crystal & symmetry & system & theory & remark & result \\
\hline
cubic Mg2SnCu & Fm-3m, cubic & - & ML-r2SCAN & - & electrical resistivity at 300 K 9.7 μΩ cm \\
amorphous Al0.72Zr0.23Si0.05O0.82N0.55 & - & - & ML-r2SCAN with HSE06's shift & a learned potential made the glass; this method failed a lab check & predicted E_Tauc 3.92 eV \\
amorphous SnO2–Al2O3–Nb2O5 (71.8 mol% SnO2, 16 mol% Al2O3, 12.2 mol% Nb2O5) & - & - & ML-r2SCAN & a learned potential made the glass & dielectric constant κ (static) 14.4 \\
orthorhombic Ni3CaO6 & Cmmm, orthorhombic & - & ML-r2SCAN & - & elastic shear modulus 81 GPa \\
CsY3Ga2Te4 & P2/m & - & ML-r2SCAN+rVV10 & without LO-TO splitting & highest phonon wavenumber at q = 0 (without LO–TO splitting) 220 1/cm \\
hexagonal Nb5Si3B & P63/mcm, hexagonal & (11-20)-oriented surface & ML-r2SCAN & - & electron work function 4.51 eV \\
BaSrV4N8 & P-31m & - & ML-r2SCAN & - & predicted band gap Eg 1.63 eV \\
orthorhombic barium cobalt niobate & Pna21, orthorhombic & - & ML-r2SCAN+U and HSE06 & - & ε(0) 39.4 \\